Surrogate-model predictions

crystal, case, theory, remark, donor level (1+/0) above Ev [eV]
elemental silicon (Si), O_i–Ag_Si complex, surrogate HSE06, shallow levels aren't counted, 0.3